Values estimated by a neural network for materials that may not exist (not simulated directly)

ML-r2SCAN+rVV10 gives ordered SnSe0.2Te0.8 (space group P-1) a crystal binding energy relative to isolated atoms of 3.31 eV/atom.
ML-r2SCAN+rVV10 and r2SCAN gives RbLaGeSe4 (space group P2_1) a maximum thickness-shear electromechanical coupling coefficient k² of 1.7 %.
ML-r2SCAN+rVV10 gives a film of CuPd(110) on ReO3(110) an equilibrium interface separation d_eq of 1.65 Å.
ML-r2SCAN+rVV10 gives Si10H8F3LiP4O (space group P-1) a predicted band gap volume deformation potential of 1.92 eV.
ML-r²SCAN predicts that ErZr2InCo3Ir3 (space group P4/mmm) has a wavelength of the reflectance dip of 575 nm.
ML-r2SCAN+rVV10 predicts that In2GaAlS4 (space group I-4) has an in-plane electron effective mass m*_ab of 0.62 m_0.
ML-r2SCAN+rVV10 with HSE06 band edges predicts that a vacancy on the potassium sublattice in K2Se3S22 (space group C2) (at the chemical potential limit most favorable to the defect) (remark: further charges may be stable) has an E_form at the VBM (q = 0) of 0.95 eV.
ML-r2SCAN+rVV10 shifted to the HSE06 gap gives CrInIN2Cl (space group Pmm2) a Δn (long-wavelength limit) of 0.36.
ML-r2SCAN+SOC gives CsKTiSe2S (space group C2/m) a SOC-corrected r2SCAN band gap of 1.55 eV.
ML-r²SCAN gives Sr2PdZn (space group P2_1/m) a longitudinal wave velocity of 3.30 km/s.
ML-HSE06+SOC predicts that Si0.375Ge0.625/Si on Si0.71875Ge0.28125(001) has a predicted band gap of Si0.375Ge0.625 of 0.83 eV.
ML-r²SCAN predicts that Ba12Mg2GeBPd6 (space group R-3m) has a resistivity × MFP along the best axis of 44.8 ×10⁻¹⁶ Ω m².
ML-r2SCAN+rVV10 gives Fm-3m TiC(100) on Fm-3m NiSi2(111) a minimum distance across the interface d_min of 1.87 Å.
ML-r²SCAN predicts that ordered CuIn0.5Al0.5SeTe (space group C2) has an electron effective mass including polaronic renormalisation of 0.096 m_0.
ML-r2SCAN+rVV10 with HSE06 band edges gives the ScPt(110)/SiO2(101) [P4_12_12] interface (remark: this method failed a lab check) a hole Schottky barrier of 4.99 eV.
ML-r2SCAN+rVV10 gives Ga11Ge89 glass (remark: a learned potential made the glass) an average coordination number Z of 4.6.